Surrogate-model predictions

Pnnm indium monosulfide (010)/F-43m cadmium telluride (110) interface | estimated r2SCAN+rVV10 | work of separation: 0.49 J/m²
Pm-3m MgAg(111)/Pm-3m barium stannate (110) interface | estimated r2SCAN+rVV10 (remark: this method failed a lab check: work of separation) | work of separation: 1.96 J/m²